Estimates for ideal, clean interfaces

With ML-estimated r²SCAN+rVV10, we obtain for BeS(111)A covered by Mo₂C(101) (remark: this method failed a lab check: work of separation) a work of separation per unit area of 2.2 J m-2.

Calculations on Fm-3m Rh(100) on Pnma HfSi(110) with ML-estimated r²SCAN+rVV10 yield a work of separation per unit area of 5.1 J m-2.

With ML-estimated r²SCAN+rVV10, we obtain for Ru(10-10) covered by TiTc(110) a work of separation per unit area of 5.6 J m-2.

With ML-estimated r²SCAN+rVV10, we obtain for RbLaSe₂(0001) covered by Ge₂Sb₂Te₅(0001) a work of separation per unit area of 0.3 J m-2.

Calculations on R-3m LiPb(10-11) on Cmcm MgTi2O5(110) with ML-estimated r²SCAN+rVV10 (remark: this method failed a lab check: work of separation) yield a work of separation per unit area of 1.1 J m-2.

With ML-estimated r²SCAN+rVV10, we obtain for BP(100) covered by Tm₂O₂S(0001) a work of separation per unit area of 2.2 J m-2.

With ML-estimated r²SCAN+rVV10, we obtain for BaHCl(001) covered by Mo₃Te₄(10-11) (remark: this method failed a lab check: work of separation) a work of separation per unit area of 0.3 J m-2.

With ML-estimated r²SCAN+rVV10, we obtain for ScPd₃(100) covered by Ru(0001) a work of separation per unit area of 4.2 J m-2.

With ML-estimated r²SCAN+rVV10, we obtain for Pm-3m YPt3(110) on I41/a BaWO4(001) (remark: this method failed a lab check: work of separation) a work of separation per unit area of 1.1 J m-2.

Calculations on InP(110) covered by B₆As(10-11) with ML-estimated r²SCAN+rVV10 yield a work of separation per unit area of 2.2 J m-2.

Calculations on Ir(001) on PbF2(110) (fluorite structure) with ML-estimated r²SCAN+rVV10 (remark: this method failed a lab check: a work of adhesion's change between two substrates) yield an interface separation energy of 0.8 J m-2.

With ML-estimated r²SCAN+rVV10, we obtain for Fm-3m Ni(111) on Fm-3m HfO2(111) (remark: this method failed a lab check: work of separation) a work of separation per unit area of 1.2 J m-2.

Calculations on PtTe₂(0001) covered by Ti₃AlC₂(0001) with ML-estimated r²SCAN+rVV10 yield a work of separation per unit area of 2.5 J m-2.

With ML-estimated r²SCAN+rVV10, we obtain for Pm-3m MgPd(111) on Fm-3m TaC(100) a work of separation per unit area of 2.2 J m-2.

Calculations on Gd₂BiO₂(001) covered by Cu(100) with ML-estimated r²SCAN+rVV10 yield a work of separation per unit area of 2.4 J m-2.

Calculations on Ti₂AlC(0001) covered by Cr₃Si(100) with ML-estimated r²SCAN+rVV10 yield a work of separation per unit area of 4.8 J m-2.

Calculations on CoSi₂(111) covered by cubic La(111) with ML-estimated r²SCAN+rVV10 yield a work of separation per unit area of 3.8 J m-2.

Calculations on YGe(111) covered by HfGe₂(010) with ML-estimated r²SCAN+rVV10 yield a work of separation per unit area of 2.1 J m-2.

With ML-estimated r²SCAN+rVV10, we obtain for Nb₅Te₄(100) covered by BaAg₅(11-21) a work of separation per unit area of 0.6 J m-2.

Calculations on Rb₂S(110) covered by LaTaO₄(001) with ML-estimated r²SCAN+rVV10 yield a work of separation per unit area of 1 J m-2.

With ML-estimated r²SCAN+rVV10, we obtain for I4/mmm In(001) on Fd-3m LaMg2(100) a work of separation per unit area of 2.4 J m-2.

With ML-estimated r²SCAN+rVV10, we obtain for Pd₃P₂S₈(0001) covered by Mo₃Ga(111) (remark: this method failed a lab check: work of separation) a work of separation per unit area of 3 J m-2.

With ML-estimated r²SCAN+rVV10, we obtain for Ge₂Sb₂Te₅(0001) covered by PrHg(110) (remark: this method failed a lab check: work of separation) a work of separation per unit area of 1.4 J m-2.

Calculations on Ag₅SbS₄(110) covered by VTc(110) with ML-estimated r²SCAN+rVV10 (remark: this method failed a lab check: work of separation) yield a work of separation per unit area of 2.6 J m-2.

Calculations on SrAs(10-10) covered by NiB(110) with ML-estimated r²SCAN+rVV10 (remark: this method failed a lab check: work of separation) yield a work of separation per unit area of 1.9 J m-2.

With ML-estimated r²SCAN+rVV10, we obtain for Sr₃Ti₂O₇(001) covered by KMgH₃(110) a work of separation per unit area of 0.5 J m-2.

With ML-estimated r²SCAN+rVV10, we obtain for CaGa₂As₂(10-14) covered by MoSi₂(001) (remark: this method failed a lab check: work of separation) a work of separation per unit area of 1.3 J m-2.

Calculations on hexagonal GaN(10-10) covered by ZnO₂H₂(001) with ML-estimated r²SCAN+rVV10 yield a work of separation per unit area of 1.9 J m-2.

With ML-estimated r²SCAN+rVV10, we obtain for Amm2 BaTiO3(100) on Fm-3m KBr(100) a work of separation per unit area of 0.5 J m-2.

With ML-estimated r²SCAN+rVV10, we obtain for Hf(0001) covered by Pd₂B(101) a work of separation per unit area of 4.4 J m-2.

Calculations on HgCdO₂(100) covered by SrSiO₃(10-1) with ML-estimated r²SCAN+rVV10 yield a work of separation per unit area of 0.9 J m-2.

With ML-estimated r²SCAN+rVV10, we obtain for Pm-3m Sr3SnO(100) on Pm-3m TbMg(100) a work of separation per unit area of 1.9 J m-2.